Estimated by a model fitted to DFT

{"formula": "CsCl-type YbIn(111)/monoclinic LaNbO4(010) interface", "xc": "estimated r2SCAN+rVV10", "remark": "this method failed a lab check: work of separation", "work of separation [J/m²]": 0.95}
{"formula": "hexagonal WC(10-11)/cubic BaF2(111) interface", "xc": "estimated r2SCAN+rVV10", "remark": "this method failed a lab check: work of separation", "work of separation [J/m²]": 1.07}
{"formula": "cubic MgAg(111)/cubic Li2Te(111) interface", "xc": "estimated r2SCAN+rVV10", "remark": "this method failed a lab check: work of separation", "work of separation [J/m²]": 0.99}
{"formula": "hexagonal Y5Ge3(10-10)/tetragonal Ba2Nb5O9(001) interface", "xc": "estimated r2SCAN+rVV10", "work of separation [J/m²]": 2.16}
{"formula": "fcc Cu(111)/cubic Fe4N(111) interface", "xc": "estimated r2SCAN+rVV10", "work of separation [J/m²]": 3.54}
{"formula": "bcc Li(111)/hexagonal LaCu2(0001) interface", "xc": "estimated r2SCAN+rVV10", "work of separation [J/m²]": 1.99}
{"formula": "P42/n Zr3Ge(100) on I41/amd YSi2(001)", "xc": "estimated r2SCAN+rVV10", "work of separation [J/m²]": 3.28}
{"formula": "P6222 NbSi2(0001) on Fm-3m Pd(110)", "xc": "estimated r2SCAN+rVV10", "work of separation [J/m²]": 4.26}
{"formula": "cubic KZnF3(100)/cubic GaAs(100) interface", "xc": "estimated r2SCAN+rVV10", "work of separation [J/m²]": 0.86}
{"formula": "hexagonal Nb3S4(10-10)/orthorhombic CuSbS2(001) interface", "xc": "estimated r2SCAN+rVV10", "remark": "this method failed a lab check: work of separation", "work of separation [J/m²]": 1.23}
{"formula": "trigonal SiTe2(0001)/trigonal CaMg2As2(0001) interface", "xc": "estimated r2SCAN+rVV10", "remark": "this method failed a lab check: work of separation", "work of separation [J/m²]": 0.52}
{"formula": "ZnAl2O4(001) covered by Co(0001)", "xc": "estimated r2SCAN+rVV10", "remark": "this method failed a lab check: a work of adhesion's change between two substrates", "work of separation [J/m²]": 1.25}